triclinic InCa₂Ba₂F₉ in P1̄ / ML-r2SCAN / phonon contribution to the Helmholtz free energy (T = 1000 K) -369 meV/atom
monoclinic Pd₄IrNi₂₇Fe₆In₂ in C2 / ML-r2SCAN / calculated density 9.8 g/cm^3
AgCuAl2Se4 in I-4 / ML-r2SCAN+rVV10 / total magnetic moment per atom 0.000 μB per atom
rhombohedral KPF₆ in R3̄m / ML-r2SCAN / predicted minimum direct band gap 8.24 eV
monoclinic AuHf₂P₂ in C2/m / ML-r2SCAN / elastic modulus 139 GPa
CuAlBr4 in Pnma / ML-r2SCAN+rVV10 shifted to the HSE06 gap / n∞ 1.86
trigonal BiNaRbCs in P3̄m1 / ML-r2SCAN+rVV10 / predicted minimum direct band gap 0.36 eV
monoclinic Mg₃AsSb in P2₁/m / ML-r2SCAN with spin–orbit coupling / spin-splitting parameter α of the conduction band 0.0000 eV Å
KMnS3 in P21/c / ML-r2SCAN / gap to the next-higher conduction band 0.02 eV
triclinic Li₂B₂C₂O₇ in P1̄ / ML-r2SCAN / predicted bandgap volume deformation potential αV 0.59 eV
MgCrCd2SeS7 in R3m / ML-r2SCAN / paramagnetic Curie temperature θp 61 K
Ti2Co3Al9 in Cmcm, (130) surface / ML-r2SCAN / half the trace of the surface stress tensor (tensile positive) 2.39 N/m
monoclinic Pu₃Cs₂S₆ in C2/m / ML-r2SCAN+rVV10 / atomization energy per atom 4.76 eV atom⁻¹
monoclinic Ni₂AgP₃O₁₀ in P2₁/m / ML-r2SCAN+U shifted to the HSE06 gap / direct-transition absorption coefficient α(589 nm) 0.0 per μm
tetragonal NaRbTe in P4/nmm / ML-r2SCAN+rVV10 shifted to the HSE06 gap / ordinary-ray index of refraction at a wavelength of 589 nm 2.17
hexagonal Ga₄Sn₅ in P6₃/mcm, neutral Sn-site vacancy (V_Sn), at the Sn-rich extreme / ML-r2SCAN / change in net magnetic moment 0.00 μ_B
tetragonal Mn₄Au₃ in I4/m / ML-r2SCAN / atomization energy per atom 3.56 eV atom⁻¹
tetragonal Pt₁₂Pd₃Zr₂Mg in P4₂/mmc / ML-r2SCAN / mean acoustic wave velocity 2.54 km/s
monoclinic PdSrCa₄ in P2₁/m / ML-r2SCAN / total magnetic moment per atom 0.015 μB per atom
Cs2CaH4 in I4/mmm / ML-r2SCAN / lattice contribution to the permittivity ε_latt 5.4
triclinic CuRb₆Si₂O₈ in P1̄, temp. 300 K / ML-r2SCAN / wavenumber below which vibrational modes carry 50% of the heat current 38.2 cm-1
orthorhombic AlBiLi₂S₄ in Pmn2₁ / ML-r2SCAN / birefringence Δn 0.267
tetragonal ZnFeTi₄ in P4/mmm / ML-r2SCAN / ΘD 463 K
Ge7Pd6Pt4 in Pmmn / ML-r2SCAN / 700–1350 nm absorption cross section per volume of a sphere in water in the small-particle limit 4.79 μm²/μm³